Neural-network predictions for known or invented materials (not first-principles results)

Task: estimate the ML-r2SCAN+rVV10 result for a (110)-oriented cubic MoIrGa surface (F-43m, #216).
Answer: work function 4.66 eV

Task: estimate the ML-r2SCAN+rVV10 result for the WSSe monolayer (S side down)/Y(10-10) interface.
Answer: unrelaxed work of separation 2.60 J/m²

Task: estimate the ML-r2SCAN+rVV10 result for orthorhombic RuOI2 (Immm, #71).
Answer: formation energy -0.52 eV/atom

Q: What does ML-r²SCAN give for Mg3(PO4)2-III?
A: The hole mass is 7.0 m_e.

Task: estimate the ML-r²SCAN result for monoclinic CuPd4Bi (C2/m, #12).
Answer: bulk modulus 147 GPa

Task: estimate the ML-r²SCAN result for monoclinic SbP2O7 (P21/c, #14).
Answer: hole mass 5.9 m_e

Task: estimate the ML-r²SCAN result for monoclinic Mg3NbO5 (C2/m, #12).
Answer: hole mass 5.5 m_e

Q: What does ML-r²SCAN give for orthorhombic YAlIn2 (Cmcm, #63)?
A: The shear modulus is 30.6 GPa.